Machine-learning estimates, not calculations

Crystal & Method & Remark & Work of separation [J m⁻²] \\
\hline
orthorhombic PtGe$_{2}$(110)/tetragonal ZnSnAs$_{2}$(110) & ML-estimated r²SCAN+rVV10 & this method failed a lab check: work of separation & 0.92 \\
cubic Laves phase YPt$_{2}$(110)/cubic Si(110) & ML-estimated r²SCAN+rVV10 & this method failed a lab check: work of separation & 3.44 \\
α-Th(100)/tetragonal PaAs$_{2}$(001) & ML-estimated r²SCAN+rVV10 & - & 2.05 \\
tetragonal ZrH$_{2}$(101)/TaN(10$\bar{1}$0) [P$\bar{6}$2m] & ML-estimated r²SCAN+rVV10 & - & 3.38 \\
hexagonal Ta$_{3}$AlC$_{2}$(0001)/cubic TiIr$_{3}$(111) & ML-estimated r²SCAN+rVV10 & - & 5.92 \\
Ni(111) on top of V-terminated SrVO$_{3}$(001) & ML-estimated r²SCAN+rVV10 & this method has passed no lab check, and failed one on pairs that react & 1.8 \\
cubic V$_{3}$Si(100)/antiperovskite Ti$_{3}$AlC(100) & ML-estimated r²SCAN+rVV10 & - & 3.74 \\
rhombohedral Ni$_{3}$Se$_{2}$(01$\bar{1}$2)/orthorhombic Sc$_{2}$S$_{3}$(001) & ML-estimated r²SCAN+rVV10 & this method failed a lab check: work of separation & 0.39 \\
orthorhombic OsAs$_{2}$(010)/cubic SrO(100) & ML-estimated r²SCAN+rVV10 & - & 0.51 \\
cubic SrPd$_{2}$(100)/cubic Cu$_{3}$TaSe$_{4}$(100) & ML-estimated r²SCAN+rVV10 & this method failed a lab check: work of separation & 1.73 \\
face-centered cubic Ag(111)/hexagonal YGa$_{2}$(11$\bar{2}$0) & ML-estimated r²SCAN+rVV10 & - & 2.14 \\
Pnma Cr3C2(001) on P4/nmm SrTiN2(001) & ML-estimated r²SCAN+rVV10 & this method failed a lab check: work of separation & 1.25 \\
rhombohedral HgIn(10$\bar{1}$4)/monoclinic Co$_{2}$Al$_{9}$(001) & ML-estimated r²SCAN+rVV10 & - & 1.74 \\
hexagonal Nb$_{2}$GaC(0001)/perovskite CaSnO$_{3}$(100) & ML-estimated r²SCAN+rVV10 & this method failed a lab check: work of separation & 3.84 \\
orthorhombic Zr$_{2}$Se(100)/cubic HfRu(100) & ML-estimated r²SCAN+rVV10 & - & 3.28 \\
face-centered cubic Ni(100)/hexagonal Pt$_{2}$Ge(10$\bar{1}$0) & ML-estimated r²SCAN+rVV10 & - & 4.16 \\